Approximate values from a learned model for materials that may not exist.

1. FePtSb6 (Pn-3), neutral vacancy on the Fe sublattice, in the iron-rich limit: ML-r2SCAN formation energy 1.94 eV
2. non-crystalline Ga14Si25As39Sb22 (at.%): ML-HSE06 (remark: a learned potential made the glass) predicted band gap excluding tail states 1.68 eV
3. Ba3SrSn2O6 (P-3m1): ML-HSE06 predicted electronic band gap 2.75 eV
4. K3Ca2ZrTl3O9 (C2), temperature: 300: ML-r2SCAN Tr(κL)/3 of the isotopically pure material at 300 K (BTE, r2SCAN functional) 1.89 W/m·K
5. non-crystalline Ge37P10Se53 (at.%): ML-r2SCAN (remark: a learned potential made the glass) static dielectric constant 14.1
6. PbZrO3/PbHfO3 on PbHfO3(001): an ML model of a dielectric-dependent hybrid with spin–orbit coupling (remark: this method failed a lab check) VBM of PbZrO3 relative to PbHfO3 0.03 eV
7. Ca2Gd8U3O23 (I-4m2): ML-r2SCAN hole effective mass mh* 3.20 mₑ
8. Y2IrB6 (Pbam): ML-r2SCAN ΔHf -0.73 eV per atom
9. Ca2SnO4 (Pbca), Ca and Sn on each other's sites, charge: 0: ML-r2SCAN site-exchange energy for two neighboring atoms 2.16 eV
10. interface between amorphous Ge0.9In0.1O1.95 and GaN: ML-r2SCAN with hybrid band edges (remark: a learned potential made the glass; this method failed a lab check) conduction band offset (Ge0.9In0.1O1.95 relative to GaN) 0.45 eV
11. F-43m BP(110) on Pm-3m BaSnO3(100): ML-r2SCAN+rVV10 with HSE06 band edges VBM of BP relative to BaSnO3 2.10 eV
12. Ba2SrCd4HgO8 (I4/m): ML-r2SCAN CBM effective mass 0.34 mₑ
13. YSiTe3 (0001) (P-31m), from the bulk band edges: ML-r2SCAN+rVV10 E_vac − E_VBM 5.82 eV
14. CrAl35As18P18 (Pm): ML-r2SCAN+rVV10, without spin-orbit coupling, over all directions CBM effective mass 2.28 mₑ
15. Cs3Li2Cl5 (Imm2): ML-r2SCAN electronic part of the relative permittivity at the r²SCAN level 2.49
16. 1L HfSe2 on a HfTe2 electrode: ML-r2SCAN+rVV10 with HSE06 band edges (remark: this method failed a lab check) n-SBH 0.26 eV